Machine-learning estimates for known or invented materials:

At the ML-DD-r²SCANH with spin-orbit coupling level, tetragonal NaBeAs (space group P4/nmm) shows a predicted electronic band gap of 2.17 eV.
According to ML-DD-RSH-CAM, Al2Ge2O7 (space group C2/m) has a predicted electronic band gap of 7.86 eV.
At the ML-HSE06 level, triclinic Bi4Te3Se3O24 (space group P-1) shows a predicted electronic band gap of 4.11 eV.
At the ML-HSE06 level, hexagonal lithium peroxide (space group P-6) shows a predicted electronic band gap of 4.50 eV.
At the ML-GW (G0W0 from r²SCAN) level, CaGa2Cl4 (space group Pbam) shows a predicted electronic band gap of 4.79 eV.
According to ML-HSE06, ZrPt6Al (space group P4/mmm) has a predicted electronic band gap of 0.00 eV.
According to ML-G0W0 with spin-orbit coupling, K3AsS4 (space group Pnma) has a predicted electronic band gap of 4.38 eV.
At the ML-HSE06 level, monoclinic NiO2·8H2O (space group P2/c) shows a predicted electronic band gap of 5.71 eV.